ML-r2SCAN+rVV10 gives Ga3AsS2Se (#8) a shear modulus of elasticity of 30.2 GPa. ML-r²SCAN predicts that Zr7B2N6 (#164) has a shear modulus of elasticity of 166 GPa.